At the ML-HSE06 level, AgF2 (C2, monoclinic) shows a predicted band gap of 2.2 eV.